Estimated by a model fitted to DFT

surrogate r2SCAN+rVV10 gives BaMoO$_{3}$ (100) with a Hf$_{3}$Te$_{2}$ (001) overlayer a W$_{sep}$ of 0.75 J m-2.
surrogate r2SCAN+rVV10 predicts that Cu (111) with a V$_{3}$Si (110) overlayer has a W$_{sep}$ of 3.89 J m-2.
surrogate r2SCAN+rVV10 gives TaP (103) with a NbTe$_{4}$ (110) overlayer a W$_{sep}$ of 0.67 J m-2.
surrogate r2SCAN+rVV10 predicts that KErTe$_{2}$ (0001) with a CoAl (110) overlayer (remark: this method failed a lab check: work of separation) has a W$_{sep}$ of 0.32 J m-2.
surrogate r2SCAN+rVV10 predicts that Fm-3m Rh2P(111) on R-3m Th3N4(0001) (remark: this method failed a lab check: work of separation) has a W$_{sep}$ of 2.19 J m-2.
surrogate r2SCAN+rVV10 predicts that NbB$_{2}$ (10$\bar{1}$1) with an YCu$_{5}$ (10$\bar{1}$0) overlayer has a W$_{sep}$ of 2.82 J m-2.
surrogate r2SCAN+rVV10 predicts that PrAlO$_{3}$ (10$\bar{1}$4) with a Zn$_{2}$SnO$_{4}$ (100) [spinel (110)] overlayer has a W$_{sep}$ of 1.78 J m-2.
surrogate r2SCAN+rVV10 predicts that PtCoO$_{2}$ (01$\bar{1}$2) with a Hf$_{3}$Te$_{2}$ (001) overlayer has a W$_{sep}$ of 0.65 J m-2.